Rough figures, taken from calculations and perturbed at random

{"formula": "monoclinic HfO2", "sg": "P21/c", "case": "W on Hf's site next to a vacancy of O", "xc": "approximate HSE06 hybrid DFT", "remark": "some electrons of W_Hf–v_O(-3) may be the host's own", "binding energy Eb (energy released on pairing) for (W_Hf-V_O) (q = -3) formed from W_Hf (q = -1) + V_O (q = -2) [eV]": 2.34}